Estimated by a model fitted to DFT

Q: What does surrogate r2SCAN+rVV10 give for Sr (0001) [P6<sub>3</sub>/mmc]/SrMg<sub>2</sub>N<sub>2</sub> (0001) [P-3m1] (remark: this method failed a lab check: work of separation)?
A: The work of separation is 0.64 J/m².

Task: estimate the surrogate r2SCAN+rVV10 result for TiRe (100) [Pm-3m]/Mg<sub>2</sub>NF (001) [I4<sub>1</sub>/amd] (remark: this method failed a lab check: work of separation).
Answer: work of separation 2.12 J/m²

Task: estimate the surrogate r2SCAN+rVV10 result for PtGe (001) [Pnma]/Zr (0001) [P6<sub>3</sub>/mmc].
Answer: work of separation 3.77 J/m²

Task: estimate the surrogate r2SCAN+rVV10 result for PrMg (110) [Pm-3m]/GaAs (110) [F-43m] (remark: this method failed a lab check: work of separation).
Answer: work of separation 2.09 J/m²